Crystal  Theory  Remark  Valence band discontinuity ΔE_v (positive if higher in Ba0.5Sr0.5TiO3) [eV]
Ba0.5Sr0.5TiO3/LaAl0.5Y0.5O3 heterojunction, pseudomorphic on BiSc0.25In0.75O3(001)  an ML model of a dielectric-dependent hybrid + spin-orbit coupling  this method failed a lab check  0.46